Properties predicted by machine learning for known or invented materials:

K3PaO4 (Cmmm); ML-r2SCANh; energy of formation -2.7 eV/atom